Surrogate-model predictions

3C-SiC, substitutional phosphorus on the silicon sublattice paired with a carbon vacancy by ML-estimated HSE06 (remark: shallow levels aren't counted) → +2/+1 ionization level above the VBM 1.04 eV
HfZrO4 in Pc, interstitial Mn next to interstitial Zr, an ordered alloy by ML-predicted HSE06 → E_B (neutral) 1.06 eV
crystalline InGaZnO4, with Ga and Zn ordered in rows, Sn on Ga's site next to interstitial Ga by ML-HSE06 → pair binding energy (Sn_Ga(+1) + Ga_i(+1) + 2 e⁻ → Sn_Ga–Ga_i(0)) -0.33 eV
polar orthorhombic HfO2, Zr on Hf's site next to interstitial F by surrogate HSE06 (remark: shallow levels aren't counted) → 0/-1 level relative to the VBM 1.2 eV